Surrogate-model predictions for materials that may not exist (not simulated directly):

Li6Nb3VO12 [No. 29] by ML-r2SCAN+U and HSE06 -> ion-clamped dielectric constant 4.12
NaGdP2S6 [P-1] by ML-DFT-r2SCAN -> ion-clamped dielectric constant 5.11
ScAl2N3 [No. 44] by ML-DFT-r2SCAN -> r2SCAN-calculated ε_inf 5.06
CaMnZnP2 [No. 156] by ML-DFT-r2SCAN -> ion-clamped dielectric constant 9.9
Cs2Ti4O9 [No. 12] by ML-r2SCANh -> ion-clamped dielectric constant 3.75
TlNdMo2O8 [P4/nnc] by ML-r2SCANh -> ion-clamped dielectric constant 3.78
SrLa4Hf2O11 [P1] by ML-DFT-r2SCAN -> ion-clamped dielectric constant 4.21
LiZn2AlS4 [No. 82] by ML-DFT-r2SCAN -> r2SCAN-calculated ε_inf 4.72